Ca6CuNi2SbPd3N2 [P4/nmm, #129] was studied in ML-HSE06, where its predicted bandgap equals 0.00 eV.
Sr4SnI4 [C2/m] was studied in ML-HSE06, where its predicted bandgap equals 0.80 eV.
Within ML-HSE06, Ge2H16N5F9 [C2/m] is found to have a predicted bandgap of 7.30 eV.
SrV3O8 [Cm] was studied in ML-HSE06, where its predicted bandgap equals 1.92 eV.
Within ML-HSE06, Tl2Cu2SnS4 [Fmm2, #42] is found to have a predicted bandgap of 1.26 eV.
Within ML-GW (G₀W₀@r2SCAN), CuMnFeO3 [P21/m, #11] is found to have a predicted bandgap of 1.01 eV.
Within ML-HSEsol, Li2CdSnGeTe4 [R3m, #160] is found to have a predicted bandgap of 1.12 eV.
Sc3Tl6In2BTe12 [P-4m2, #115] was studied in ML-HSE06, where its predicted bandgap equals 0.94 eV.
Within ML-HSE06, Au2Rh2ScSi [P4mm, #99] is found to have a predicted bandgap of 0.00 eV.
CrTa2S6 [R3, #146] was studied in ML-HSE06, where its predicted bandgap equals 0.00 eV.
Within ML-HSE06, CaCuSc4O8 [R3m, #160] is found to have a predicted bandgap of 3.02 eV.
MgTi2O5 [C2/c] was studied in ML-DD-r2SCANH with spin-orbit coupling, where its predicted bandgap equals 4.96 eV.
Within ML-DD-r2SCANH with spin-orbit coupling, ordered Ba0.6Ca0.4GeAs2 [C2/c, #15] is found to have a predicted bandgap of 1.15 eV.
Within ML-HSE06, Ba6La3H2N5Cl4 [P-1, #2] is found to have a predicted bandgap of 2.20 eV.
Sr5TiSn4(BO3)10 [P-1, #2] was studied in ML-HSE06, where its predicted bandgap equals 4.98 eV.
Within ML-HSE06, Rb3K3CaCl8 [R-3m, #166] is found to have a predicted bandgap of 6.43 eV.